Compound	Theory	Remark	Effective work function [eV]
BaSr/a-HfO2 gate stack	ML-r2SCAN meta-GGA	a learned potential made the glass; this method failed a lab check	3.2
crystalline Hf3VC4 on amorphous Al2O3	ML-r2SCAN meta-GGA	a learned potential made the glass; this method failed a lab check	4.2
Ti3Ta/a-ZrO2 gate stack, with 7 interfacial O atoms per nm²	ML-r2SCAN meta-GGA	a learned potential made the glass; this method failed a lab check	3.7
largely disordered Pb3Ru/a-HfO2 gate stack, with 7 interfacial O atoms per nm²	ML-r2SCAN meta-GGA	a learned potential made the glass; this method failed a lab check	4.8
MoY/a-HfO2 gate stack, with 7 interfacial O atoms per nm²	ML-r2SCAN meta-GGA	a learned potential made the glass; this method failed a lab check	3.3
TiAu on amorphous HfSiO4	ML-r2SCAN meta-GGA	a learned potential made the glass; this method failed a lab check	4.1
crystalline Hf3AlC4/a-ZrO2 gate stack, with 4.5 interfacial O atoms per nm²	ML-r2SCAN meta-GGA	a learned potential made the glass; this method failed a lab check	3.5
largely disordered Zr3Hf on amorphous Al2O3 with 2 O/nm² between them	ML-r2SCAN meta-GGA	a learned potential made the glass; this method failed a lab check	3.6